NaK3O2 (space group Ibam), at 300 K / ML-r2SCAN / isotopically pure lattice thermal conductivity 2.08 W/(m·K)
orthorhombic PtZrO$_{4}$ (space group Pnma), temperature: 300 / ML-r2SCAN / κ$_{L}$ (avg., isotopically pure, 300 K, r2SCAN-BTE) 16.3 W/(m·K)
Yb2ScTaO6 (space group R3), at 300 K / ML-r2SCAN / isotopically pure lattice thermal conductivity 4.1 W/(m·K)
Ba3LaP3 (space group P213), at 300 K / ML-r2SCAN+rVV10 / isotopically pure lattice thermal conductivity 1.33 W/(m·K)
orthorhombic Hg$_{3}$Te$_{12}$As$_{20}$ (space group Cmmm), at 300 K / ML-r2SCAN / isotopically pure lattice thermal conductivity 0.82 W/(m·K)
orthorhombic Mg$_{2}$ZnO$_{3}$ (space group Cmc2$_{1}$) / ML-r2SCAN / κ$_{L}$ (avg., isotopically pure, 300 K, r2SCAN-BTE) 32.0 W/(m·K)
orthorhombic Y$_{4}$SiO$_{4}$ (space group Cmc2$_{1}$), at 300 K / ML-r2SCAN / isotopically pure lattice thermal conductivity 4.6 W/(m·K)
monoclinic PbFe$_{2}$(SbO$_{4}$)$_{2}$(OK)$_{2}$ (space group C2/m), at 300 K / ML-r2SCAN+U / isotopically pure lattice thermal conductivity 2.22 W/(m·K)